orthorhombic CMg$_{2}$ (Cmce) by ML-HSE06+D3 -> estimated bandgap 1.29 eV